{"compound": "MgNiGeO4", "space_group": "No. 74", "method": "ML-r2SCAN+U+rVV10", "formation energy [eV per atom]": -2.13}
{"compound": "Rb2ZnGeO4", "space_group": "No. 7", "method": "ML-r2SCAN+rVV10", "mean lattice thermal conductivity with one isotope of each element at 300 K by the Boltzmann equation in r2SCAN [W/(m K)]": 1.06}
{"compound": "GaSb/Al0.125Ga0.875As0.25Sb0.75 heterostructure (substrate: AlSb(001))", "method": "ML-HSE06 + SOC", "remark": "this method failed a lab check", "electron barrier from the first layer into the second [eV]": -0.17}
{"compound": "Pm-3m FeNi3(100)/Fm-3m BaSe(100)", "method": "ML-r2SCAN+rVV10 with HSE06 band edges", "remark": "this method failed a lab check", "electron barrier [eV]": 0.28}
{"compound": "a-AlNbO4 in contact with ML MoTe2", "method": "ML-r2SCAN with hybrid band edges", "remark": "a learned potential made the glass; this method failed a lab check", "electron barrier [eV]": 0.31}
{"compound": "Lu3Ta2B5C3", "space_group": "C2/m", "system": "B and Lu on each other's sites, charge: 0", "method": "ML-DFT-r2SCAN", "energy to exchange two nearby atoms [eV]": 9.70}
{"compound": "Sn4O3S", "space_group": "No. 2", "system": "nitrogen replacing sulfur (N_S)", "method": "ML-DFT-HSE06", "remark": "further charges may be stable", "transition level above valence band (0/-1) [eV]": 0.17}
{"compound": "amorphous Se85Y15 oxynitride with 9% N", "method": "an ML model of a learned potential", "density [g/cm³]": 3.89}
{"compound": "Fe2Ni5(112)", "space_group": "No. 123", "method": "ML-RPBE", "adsorption energy of H by RPBE [eV]": -0.46}
{"compound": "PdS2", "space_group": "No. 164", "method": "ML-DFT-HSE06", "electronic permittivity": 20.8}
{"compound": "Ba4Au3(131)", "space_group": "No. 12", "method": "an ML model of the study of adsorption in HSE06+D4 (starting from r2SCAN's structures)", "adsorption energy of H by HSE06+D4 [eV]": -0.56}
{"compound": "Pd4CuGa3", "space_group": "No. 166", "method": "ML-DFT-r2SCAN", "plasma frequency [eV]": 6.93}